Formula & Space group & Functional & Shear modulus [GPa] \\
\hline
CuBe2Al4 & Cmcm & ML-DFT (r2SCAN) & 58 \\